Machine-learning estimates, not calculations

Q: What does surrogate r2SCAN+rVV10 give for YGe(001) grown on zirconium(0001)?
A: The separation work is 2.65 J/m2.

Q: What does surrogate r2SCAN+rVV10 give for Pm-3m PrHg(111) on P42/nmc Nb4O5(100)?
A: The separation work is 2.77 J/m2.